Estimates, from a fitted model

For each compound: ML-estimated volume per atom [Å³]; ML-estimated formation enthalpy [eV/atom]; ML-estimated highest phonon frequency [cm-1]; ML-estimated fusion temperature [kelvin]
Ga$_{12}$FeLu$_4$: 17.70 -0.49 244 1245
CaPtBi: 23.9 -0.83 183 1454
BH$_3$C$_5$N$_2$Cl$_2$: 13.29 -0.15 3255 549
SnCe$_3$K$_2$TeO$_9$: 16.32 -2.78 672 1766
Al0.06In0.94: 25.7 -0.04 159 399
MoCrNaH$_3$O$_8$: 12.23 -1.63 2001 694
Cr$_2$CoAs$_2$O$_{10}$: 11.75 -1.72 968 1288
YB$_2$Ti$_2$: 14.47 -0.64 582 2009
K2SrSeO4F3: 16.62 -2.33 880 923
Ba$_2$ZnBr$_2$O$_2$: 22.8 -2.54 467 1202
Ag$_2$YBa$_2$BO$_6$: 15.85 -2.50 1136 1542
Na$_2$I$_4$O$_{11}$: 15.59 -0.70 833 657
DyH5CoCO7: 9.24 -1.67 3218 857
Mo$_3$Fe$_2$O: 12.87 -0.41 448 1713
CrAl$_2$C$_4$Cl$_7$O$_4$: 22.3 -1.27 1550 587
Mo$_4$La$_4$O$_{11}$: 13.03 -2.82 644 2004